ML-r2SCAN predicts that Ag2Ca3Co2In7Rh6 (Pmmn) has a G of 34.7 GPa. ML-r2SCAN predicts that TaMnFe2 (P4/mmm) has a plasma energy of 3.48 eV. ML-r2SCAN with hybrid band edges predicts that a film of amorphous Ta0.7Pr0.3O2.2 on GaN (remark: a learned potential made the glass; this method failed a lab check; 4f levels left out) has a conduction band offset (CBO, barrier for electrons) of 1.57 eV. ML-r2SCAN gives MgRu4SiZn2 (P4/mmm) a K_0 of 203 GPa. ML-r2SCAN gives amorphous Al65Ga32Ta3 oxide (remark: a learned potential made the glass) an estimated E_g including tail states of 3.74 eV. ML-r2SCAN+rVV10 predicts that AsF6H3O (I213) has an enthalpy of formation of -1.89 eV per atom. ML-r2SCAN predicts that BiCoO3 (P213) has a static relative permittivity of 31.3. ML-r2SCAN+rVV10 predicts that non-crystalline Zr33.1B3.7O46.1N17.1 (remark: a learned potential made the glass) has a formation energy of -2.99 eV per atom.